ML-r2SCAN gives triclinic La₃NiCu (P1̄) a Poisson ratio of 0.364. ML-r2SCAN+rVV10 predicts that orthorhombic LaRu (Cmcm) has a Poisson ratio of 0.378. ML-r2SCAN+rVV10 predicts that C10H10F4N3VO (Cc) has a Poisson ratio of 0.316. ML-r2SCAN+rVV10 predicts that orthorhombic Sn₂ZnInTe₅ (Cmc2₁) has a Poisson ratio of 0.301. ML-r2SCAN predicts that Lu2Te4O11 (C2/c) has a Poisson ratio of 0.220. ML-r2SCAN+rVV10 gives C19H12CoP4O4 (P212121) a Poisson ratio of 0.294. ML-r2SCAN+rVV10 predicts that monoclinic At₂AsS (Cm) has a Poisson ratio of 0.271. ML-r2SCAN gives hexagonal Sm₂B₄Sb₆Pt₈Rh (P6/mmm) a Poisson ratio of 0.375. ML-r2SCAN gives tetragonal Al₄Ti₃Sn (P4/mmm) a Poisson ratio of 0.232. ML-r2SCAN gives monoclinic ordered Sc₃GeS₁.₅Se₀.₅ (C2/m) a Poisson ratio of 0.223. ML-r2SCAN gives rhombohedral Ti₃Rh₂ (R3̄m) a Poisson ratio of 0.322. ML-r2SCAN gives Rh2NiB2 (P42/mcm) a Poisson ratio of 0.346. ML-r2SCAN gives orthorhombic Hf₃FeCoBiB₅ (Fmmm) a Poisson ratio of 0.230. ML-r2SCAN predicts that Hf3ZrAl8 (R3m) has a Poisson ratio of 0.171. ML-r2SCAN predicts that tetragonal Y₃Rh₂Al (P4/mmm) has a Poisson ratio of 0.341. ML-r2SCAN predicts that orthorhombic Cr₂IrPt (Pmm2) has a Poisson ratio of 0.240.